Properties predicted by machine learning for known or invented materials (not calculations):

- TiMgCa₂O₅ [Ima2, No. 46], point defect N_O: ML-HSE06 (remark: further charges may be stable) transition level above valence band (+1/0) 1.02 eV
- HfGeTe₄ [Cmc2₁, No. 36], point defect Mn_Hf: ML-r2SCAN with HSE06 band edges (remark: further charges may be stable) transition level above valence band (+1/0) 0.01 eV
- ScOCl [Pmmn, No. 59], point defect V_O: ML-HSE06 (remark: further charges may be stable) transition level above valence band (+1/0) 3.80 eV
- Bi₆Ni₃Al₂Ca₁₉Sb₂ [R3, No. 146], point defect V_Bi: ML-HSE06 (remark: further charges may be stable) transition level above valence band (+1/0) 0.85 eV
- Sn₂Ca₅As₆ [Pbam, No. 55], point defect Tb_Ca: ML-HSE06 (remark: further charges may be stable; 4f levels left out) transition level above valence band (+1/0) 0.81 eV
- ThZnN₂ [Pnma, No. 62], point defect Mn_Zn: ML-HSE06 (remark: further charges may be stable) transition level above valence band (+1/0) 0.90 eV
- BPSe₄ [I222, No. 23], point defect V_B: ML-HSE06 (remark: further charges may be stable) transition level above valence band (+1/0) 0.49 eV
- Al₂ZnGeN₄ [I4̄2m, No. 121], point defect Fe_Zn: ML-r2SCAN with HSE06 band edges (remark: further charges may be stable) transition level above valence band (+1/0) 2.23 eV
- SnK₂S₆O₂₁ [P3̄, No. 147], point defect V_O: ML-HSE06 (remark: further charges may be stable) transition level above valence band (+1/0) 1.00 eV
- ordered Ge₀.₂₅Sn₀.₇₅O₂ [Immm, No. 71], point defect Sb_Ge: ML-r2SCAN with HSE06 band edges (remark: further charges may be stable) transition level above valence band (+1/0) 2.86 eV
- HfZnN₂ [I4̄2d, No. 122], point defect As_N: ML-r2SCAN with HSE06 band edges (remark: further charges may be stable) transition level above valence band (+1/0) 0.81 eV
- WBaON₂ [P1, No. 1], point defect V_N: ML-DD-RSH-CAM (remark: further charges may be stable) transition level above valence band (+1/0) 1.51 eV